{"formula": "film of WN(10-10) [P-6m2] on GaN(11-20) [P63mc], fit 3", "xc": "ML-r2SCAN+rVV10 with HSE06 band edges", "remark": "this method failed a lab check", "p-type SBH [eV]": 2.27}
{"formula": "orthorhombic BeInNO", "sg": "Pmc21, #26", "xc": "ML-DFT (r2SCAN)", "magnitude of the hydrostatic piezoelectric coefficient dh [pC/N]": 2.43}